Approximate values: calculated results with some random noise added.

The value we adopt for the approximate r2SCAN with hybrid band edges valence-edge offset (barrier for holes) of amorphous Si0.8Mg0.2O1.8 on 4H-SiC (remark: a learned potential made the glass) is 2.41 eV.
Method: approximate r2SCAN+rVV10 with HSE06 band edges; property: hole Schottky barrier; structure: a film of IrO2(110) on Cs2ZrCl6(100) (remark: this method failed a lab check: a barrier's change between two metals on one substrate); value: about 3.5 eV.
For Ge(111) with a WC overlayer (remark: this method failed its lab check), the hole Schottky barrier expected from approximate r2SCAN with HSE06 band edges is 0.36 eV.
Approximate r2SCAN with HSE06 band edges | Nb3Co on a-SiO2 (remark: a learned potential made the glass; doubtful) | hole Schottky barrier | 4.96 eV
As for 6H-SiC(000-1) with a TaGe2 overlayer (remark: this method failed its lab check), the hole Schottky barrier with approximate r2SCAN with HSE06 band edges comes out at 1.16 eV.
The hole Schottky barrier that approximate r2SCAN with HSE06 band edges assigns to CaSi on Si(111), with segregated S (remark: this method failed its lab check) is 0.15 eV.
As for InAlP2(110) with an AuGa2 overlayer (remark: this method failed a lab check: a barrier's change between two contacts on one III–V crystal; this method failed a lab check: a barrier's change between two nitrides or other such compounds on Si or Ge), the hole Schottky barrier with approximate r2SCAN with HSE06 band edges comes out at about 1.04 eV.
This section concerns Pd2Si on CdSe(0001) (remark: this method failed a lab check: a barrier's change between two contacts on one III–V crystal; this method failed a lab check: a barrier's change between two nitrides or other such compounds on Si or Ge), whose hole Schottky barrier in approximate r2SCAN with HSE06 band edges is about 1.0 eV.
The approximate r2SCAN with HSE06 band edges data give the hole Schottky barrier for Ru3Pt on a-HfO2 (remark: a learned potential made the glass; doubtful) as 3.00 eV.
Applied to crystalline WN on amorphous HfSiO4 (remark: a learned potential made the glass; doubtful), approximate r2SCAN with HSE06 band edges gives the hole Schottky barrier as about 3.6 eV.
For the a-Dy2O3/single-layer MoS2 interface (remark: a learned potential made the glass; this method failed its lab check; 4f levels left out), we find the approximate r2SCAN with hybrid band edges valence-edge offset (barrier for holes) to be about -0.32 eV.
